Neural-network predictions (not first-principles results).

We ran ML-r2SCAN meta-GGA on tetragonal AlVGaIr in #139 and found that its estimated band gap is 0.00 eV.

We ran ML-r2SCAN meta-GGA on monoclinic CuNbO₄ in #11 and found that its estimated band gap is 0.55 eV.

When monoclinic Sr₈Ti₄V₃PO₂₄ in #12 is calculated with ML-r2SCAN+U, the estimated band gap is 0.65 eV.

When LiMn5CoTe7Ir in P-42m is calculated with ML-r2SCAN meta-GGA, the estimated band gap is 0.03 eV.

When tetragonal MgP₂N₄ in #122 is calculated with ML-r2SCAN meta-GGA, the estimated band gap is 4.38 eV.

When monoclinic TlBe₄SbO₇ in #8 is calculated with ML-r2SCAN meta-GGA, the estimated band gap is 3.78 eV.

We ran ML-r2SCAN+rVV10 on CuH10C10P2O2I in C2 and found that its estimated band gap is 2.25 eV.

We ran ML-r2SCAN+U on Sr3U4O12 in C2/m and found that its estimated band gap is 1.18 eV.

When triclinic Ga₂AgGe₁₂Pt₁₂ in #2 is calculated with ML-r2SCAN meta-GGA, the estimated band gap is 0.00 eV.

When monoclinic Sr₁₂In₁₂CoPd₃ in #12 is calculated with ML-r2SCAN meta-GGA, the estimated band gap is 0.00 eV.

When orthorhombic PbSn₂ in #69 is calculated with ML-r2SCAN meta-GGA, the estimated band gap is 0.00 eV.

When orthorhombic Sc₆SnGe₂Se₁₂ in #62 is calculated with ML-r2SCAN+rVV10, the estimated band gap is 0.93 eV.

When tetragonal LaMnGe in #129 is calculated with ML-r2SCAN meta-GGA, the estimated band gap is 0.00 eV.

When trigonal GeSiSe₃ in #162 is calculated with ML-r2SCAN meta-GGA, the estimated band gap is 0.00 eV.

We ran ML-r2SCAN meta-GGA on rhombohedral Al₂BPPd₁₀Au₁₂ in #148 and found that its estimated band gap is 0.00 eV.

When monoclinic Ba₄AgGaAl₂ in #6 is calculated with ML-r2SCAN meta-GGA, the estimated band gap is 0.00 eV.

We ran ML-r2SCAN meta-GGA on triclinic Ca₂NbSi₃NiPt₉ in #1 and found that its estimated band gap is 0.00 eV.

We ran ML-r2SCAN meta-GGA on triclinic Sr₈Ca₃Y₄CdO₂₄ in #2 and found that its estimated band gap is 3.46 eV.

We ran ML-DFT (PBEsol) on tetragonal Ti₉Be₇Ga₂Si₂C in #123 and found that its estimated band gap is 0.00 eV.

We ran ML-r2SCAN meta-GGA on cubic Ca₂Pd₆Sb in #225 and found that its estimated band gap is 0.00 eV.

We ran ML-r2SCAN meta-GGA on orthorhombic ScZr in #62 and found that its estimated band gap is 0.00 eV.

When tetragonal WRh₆Sn in #123 is calculated with ML-r2SCAN meta-GGA, the estimated band gap is 0.00 eV.

We ran ML-r2SCAN meta-GGA on monoclinic FePt₈Sn₂ in #12 and found that its estimated band gap is 0.00 eV.

We ran ML-r2SCAN meta-GGA on tetragonal Zr₂Sn₂GePb₂O₁₂ in #121 and found that its estimated band gap is 2.88 eV.